formula; symmetry; theory; result
SmAl4C3N; C2/m; ML-HSE06; ε∞ 8.01
Sn5Th2Ti3O15; Pmm2; ML-r2SCAN; r2SCAN high-frequency relative permittivity 5.81
CaMgCdHgSe4; P321; ML-r²SCAN and r²SCAN+rVV10; ε∞ 6.31
Cs4Sc2CaCl12; R-3m; ML-HSE06; ε∞ 2.77
MgCd7Ga4Cu4S16; P21; ML-HSE06+D3; ε∞ 5.53
HfPdGe; F-43m; ML-r2SCAN; r2SCAN high-frequency relative permittivity 17.1
Ho2Zr2O7; C2/m; ML-r2SCAN; ε∞ 3.53
CuC2Se2O6F6; P-1; ML-r²SCAN+rVV10 and HSE06; ε∞ 2.53
Tm8As14Se9S15; Pmc21; ML-r2SCAN; r2SCAN high-frequency relative permittivity 9.6
Sn(SO4)2; C2/m; ML-HSE06; ε∞ 2.58
Lu3CuSiNi5O11; Pbam; ML-HSE06; ε∞ 4.62
La2Sn2O7; P21/c; ML-HSE06; ε∞ 3.52
YSb3S6; P21/m; ML-r²SCAN and r²SCAN+rVV10; ε∞ 9.1
La3MnGaSe7; P63; ML-HSE06; ε∞ 7.28
BaSrLaBiO6; P-1; ML-r2SCAN; r2SCAN high-frequency relative permittivity 4.35
Rb2SeCl6; Fm-3m; ML-HSE06; ε∞ 3.45
BiSbO3; P4/n; ML-r2SCAN; ε∞ 4.96
Fr3GaMo2N6; Aem2; ML-r2SCAN; r2SCAN high-frequency relative permittivity 5.55
Sc4P2O9; P1; ML-r²SCANh; ε∞ 3.76
LiCaLaGaF9; Imma; ML-r²SCAN and HSE06; ε∞ 2.15
CuF3; Im-3; ML-r²SCAN and HSE06; ε∞ 3.91
YbBr2; Pbcn; ML-r²SCAN and r²SCAN+rVV10; ε∞ 3.93
KAgBr2; P4/nmm; ML-HSE06; ε∞ 3.20
Ba7Mg6GeSe9S5; R-3m; ML-r2SCAN; r2SCAN high-frequency relative permittivity 5.47